Machine-learning estimates, not calculations

4H-silicon carbide, Co<sub>i</sub>–P<sub>Si</sub> pair by estimated HSE06 hybrid DFT (remark: shallow levels aren't counted) → transition level above valence band (+2/+1) 1.8 eV
wurtzite gallium nitride in P6<sub>3</sub>mc, No. 186, Se<sub>N</sub>–O<sub>N</sub> pair by estimated HSE06 hybrid DFT → binding energy (positive if they attract) (Fermi level at the valence band's top) -0.39 eV
TiC in Fm-3m, He migration by the interstitial mechanism, rock-salt by ML-estimated r2SCAN meta-GGA → migration barrier 0.97 eV
corundum (alumina), Hf<sub>Al</sub>–Fe<sub>Al</sub> pair by ML-estimated HSE06 hybrid DFT → binding energy (positive if they attract) (between neutral defects) 3.53 eV
monoclinic gallium oxide, Fe<sub>i</sub>–Hf<sub>Ga</sub> pair by estimated HSE06 hybrid DFT → binding energy (positive if they attract) (Hf_Ga(+1) + Fe_i(0) → Hf_Ga–Fe_i(+1)) 0.1 eV
c-boron nitride, O<sub>i</sub>–Se<sub>N</sub> pair by ML-HSE06 hybrid DFT (remark: shallow levels aren't counted) → transition level above valence band (+1/-1) 3.23 eV
cubic diamond (carbon), Cu<sub>C</sub>–B<sub>C</sub> pair by ML-predicted HSE06 hybrid DFT → binding energy (positive if they attract) (Fermi level at mid-gap) 0.36 eV
m-hafnium oxide, Ti<sub>Hf</sub>–B<sub>Hf</sub> pair by estimated HSE06 hybrid DFT → binding energy (positive if they attract) (between neutral defects) 0.32 eV